Predictions of a model fitted to DFT (not calculations):

ML-DFT (r2SCAN) predicts that Ti₃AsRh [No. 63] has an average interband contribution to Im(ε) in the 800–2500 nm range of 45.9.
ML-HSE06 + spin-orbit coupling predicts that the In₀.₈₁₂₅Ga₀.₁₈₇₅As₀.₃₁₂₅P₀.₆₈₇₅/In₀.₆₂₅Al₀.₃₇₅P₀.₆₈₇₅Sb₀.₃₁₂₅ heterojunction (substrate: GaSb(001)) has a predicted Eg(In₀.₆₂₅Al₀.₃₇₅P₀.₆₈₇₅Sb₀.₃₁₂₅) of 1.06 eV.
ML-DFT (r2SCAN) predicts that Pb4Sn3WO13 [R3m] has a F_vib(50 K) of 55.3 meV atom⁻¹.
ML-hybrid DFT (HSE06) gives V₂Ba₂O₇ [No. 6] a birefringence Δn of 0.043.